Machine-learning estimates (not first-principles results).

formula; space group; method; λ × ρ_0 [×10⁻¹⁶ Ω m²]
Zr2Sc4Cu3SiPt2; Imm2; ML-r2SCAN; 23
Ca₆PtZn₅; #65; ML-r2SCAN; 13
Mg₃Pd₂Tl₂; #71; ML-r2SCAN; 14
Li₂GaSnTe₄; #121; ML-r2SCAN+rVV10; 50
Ti₄PAl₃; #123; ML-r2SCAN; 14
YMg8Sc7Zn16; R-3; ML-r2SCAN; 18
Ti₆C₂OCr₃; #12; ML-r2SCAN; 30
Ho₅NiGa₄; #123; ML-r2SCAN; 21